Properties predicted by machine learning (not first-principles results).

With ML-r2SCAN meta-GGA, we obtain for the (110) facet of La₆WO₁₂ in #2 (from the bulk band edges) an ionization energy of 4.45 eV.

With ML-r2SCAN meta-GGA, we obtain for the (001) facet of LaNb₂Sb₃ in #71 a WF of 3.38 eV.